{"compound": "melt-quenched amorphous In26.4W7.1Al2.1O64.3", "method": "ML-r2SCAN+rVV10", "remark": "a learned potential made the glass", "ρ [g/cm³]": 6.8}